Li3HfZnN3(112) surface (Pmma) was studied in ML-DFT (r2SCAN), where its ionization potential (IP) equals 3.55 eV.
Ca3ZnO4(11-20) surface (R3) was studied in ML-r2SCAN+rVV10, where its ionization potential (IP) equals 4.02 eV.
Within ML-DFT (r2SCAN), Ba4Sn3VO12(114) surface (I4/mmm) is found to have an ionization potential (IP) of 4.14 eV.
Hg2ZnSeS2(100) surface (Cmc21) was studied in ML-DFT (r2SCAN), where its ionization potential (IP) equals 5.81 eV.
Within ML-DFT (r2SCAN), the (11-1) surface of LiCoS2 (C2/m) is found to have an ionization potential (IP) of 4.98 eV.
Within ML-r2SCAN+rVV10, Ba2ZnAs2(021) surface (Ibam) is found to have an ionization potential (IP) of 2.93 eV.
Li2Ba2Se3(100) surface (Pm-3m) was studied in ML-r2SCAN+rVV10, where its ionization potential (IP) equals 4.45 eV.
Within ML-DFT (r2SCAN), Sc2Ga4O9(001) surface (C2/m) is found to have an ionization potential (IP) of 7.06 eV.